Machine-learning estimates, not calculations

Task: estimate the ML-predicted HSE06 result for the Te_Ge-V_Ge pair carrying total charge -1 in germanium.
Answer: energy barrier for diffusion (excluding formation) 1.14 eV

Q: What does ML-r2SCAN give for Sc migration by the interstitial mechanism in YF3 (space group Pnma) (orthorhombic, charge +3)?
A: The rate-limiting migration barrier is 1.75 eV.